Properties predicted by machine learning (not first-principles results):

| formula | space group | theory | result |
|---|---|---|---|
| thallium barium selenide Tl₂BaSe₂ | No. 166 | ML-r2SCAN+rVV10, averaged at 300 K | mean hole mass 0.4 mₑ |
| H₇NO₂₁Pb₁₂Te₃ | No. 74 | ML-r2SCAN+rVV10 | hole mass 3.2 m_e |
| BKSe₃ | No. 9 | ML-r2SCAN+rVV10 | hole mass 1.3 m_e |
| rubidium cesium magnesium phosphide RbCsMg₂P₂ | No. 99 | ML-r2SCAN+rVV10 | hole mass 0.9 m_e |
| CaLa2RuSe6 | P21/c | ML-r²SCAN | hole mass 2.1 m_e |
| sodium tungsten oxide Na₄WO₅ | No. 12 | ML-r²SCAN | hole mass 8 m_e |
| CuMoO₈RbSi | No. 2 | ML-r²SCAN | hole mass 8 m_e |
| Na3Mo2S2Cl9 | P21/c | ML-r2SCAN+U+rVV10 | hole mass 10 m_e |